Estimated by a model fitted to DFT

| Crystal | Theory | Work of separation [J/m2] |
|---|---|---|
| rhombohedral LaCuO$_3$(11-20) deposited on TaN(10-11) (P-62m) | estimated r2SCAN+rVV10 | 4.26 |
| Pnma Cr3C(010) on Fd-3m ZrW2(110) | estimated r2SCAN+rVV10 | 5.87 |